Machine-learning estimates for real and hypothetical materials

Formula & Symmetry & Method & Static permittivity \\
\hline
Ca$_2$Sn$_3$O$_8$ & #65 & ML-r²SCAN & 9 \\
NaAgAs$_2$Se$_4$ & #7 & ML-r²SCAN & 13 \\